Approximate values from a learned model for known or invented materials (not first-principles results).

- Cr1 Pd6 Si1 in #123: ML-r2SCAN volume scaling exponent of the magnetic moment 0.53
- Ir3 Ni2 Sr1 in #191: ML-r2SCAN volume scaling exponent of the magnetic moment 7.98
- Gd3Zn13Bi26 in Fm-3c: ML-r2SCAN volume scaling exponent of the magnetic moment 0.04
- Cr3 Fe4 Ni1 in #47: ML-r2SCAN volume scaling exponent of the magnetic moment 1.51
- Bi3 Ni1 Rh4 Sr2 in #115: ML-r2SCAN volume scaling exponent of the magnetic moment 1.77
- Ga3 Ni4 Ti1 in #229: ML-r2SCAN volume scaling exponent of the magnetic moment 2.69
- La2 Ni1 O6 Pd1 in #14: ML-r2SCAN+U volume scaling exponent of the magnetic moment 0.10
- BaNiSnGe2 in I4mm: ML-r2SCAN volume scaling exponent of the magnetic moment 3.17
- Co3 Fe5 Mg1 V1 in #6: ML-r2SCAN volume scaling exponent of the magnetic moment 0.79
- YMn2O5 in Pbam: ML-r2SCAN+U volume scaling exponent of the magnetic moment 0.28
- As2 Fe2 P1 Zr2 in #157: ML-r2SCAN volume scaling exponent of the magnetic moment 1.71
- Co1 Fe2 Ga2 Rh1 W2 in #160: ML-r2SCAN volume scaling exponent of the magnetic moment 2.07
- F6 Ni1 Sr1 Zn1 in #163: ML-r2SCAN+U volume scaling exponent of the magnetic moment -0.02
- Co1 Ga1 Ir1 Mn1 in #216: ML-r2SCAN volume scaling exponent of the magnetic moment 0.78
- Au2 Ca2 Ga10 Ni3 Ru1 in #107: ML-r2SCAN volume scaling exponent of the magnetic moment 3.49
- C13 Fe2 Ni6 Sc8 Zr2 in #123: ML-r2SCAN volume scaling exponent of the magnetic moment 2.20